Neural-network predictions for materials that may not exist:

tetragonal LaMoV [P4/nmm, no. 129] by ML-r²SCAN → ħω_p 3.37 eV
HfGe2 on 3C-SiC(001) by ML-r2SCAN with HSE06 band edges (remark: this method failed a lab check) → electron barrier height 0.44 eV
tetragonal Ag$_{4}$CdMg$_{8}$ [I4/mmm, no. 139] by ML-r²SCAN → E$_{f}$ -0.13 eV atom⁻¹
amorphous N39Sr37B24 oxide by ML-r²SCAN (remark: a learned potential made the glass) → DC dielectric constant 9.1